These calculated values have been blurred a little, so none is exact

Formula & Symmetry & Case & Functional & Result \\
\hline
4H-SiC & - & H_i interstitial beside substitutional beryllium on the silicon sublattice & approximate HSE06 & transition level above valence band (0/-1) -0.36 eV \\
HfO2 & Pca21 & Sr atom occupying a Hf site next to the O vacancy & approximate HSE06 & binding energy for Sr_Hf(-2) + v_O(+1) → Sr_Hf–v_O(-1) 1.53 eV \\